Estimates, from a fitted model

Columns: ML-estimated Debye θ [kelvin]; ML-estimated coefficient of thermal conductivity [W m⁻¹ K⁻¹]; ML-estimated highest phonon frequency [cm⁻¹]
ZnCl: 183 2.77 319
CdCeCu$_{4}$: 263 20.7 246
K$_{0.53}$Sr$_{0.47}$Fe$_{2}$As$_{2}$: 265 2.63 287
YBe$_{13}$: 1009 59 856
BaPd$_{2}$Pb$_{2}$: 149 13.0 147
Pd$_{0.12}$Rh$_{0.88}$: 449 125 245
Ta$_{0.33}$V$_{0.67}$O: 494 8.8 568
BCMo: 822 54 909
Mn$_{6}$Fe$_{10}$Si$_{9}$: 551 8.1 440
Al$_{3}$Dy$_{0.5}$Hf$_{0.5}$: 436 39.3 327
Nb$_{0.86}$Ti$_{0.14}$: 272 23.8 227
hexagonal LaHf$_{2}$Ir$_{3}$ (P6/mmm): 248 12.6 216
cubic HoB$_{6}$ (Pm$\bar{3}$m): 613 41.5 1316
AgGeAu: 180 19.7 189
LiZn$_{0.13}$Ga$_{0.87}$: 387 31.9 395
Co3.14Mn0.86: 440 51 282
NbZnSe2N: 256 2.87 671
Li$_{2}$Ga$_{5}$: 322 40.1 331
RbInW$_{3}$O$_{8}$: 359 4.11 829
NdLi: 194 19.5 232
rhombohedral BaFeP$_{3}$SnO$_{12}$ (R$\bar{3}$): 450 2.92 1196
DySBr: 188 2.11 295
La$_{0.42}$Sr$_{0.58}$Ni$_{3}$: 300 14.6 268
Nb$_{1.6}$Ru$_{0.4}$: 358 54 255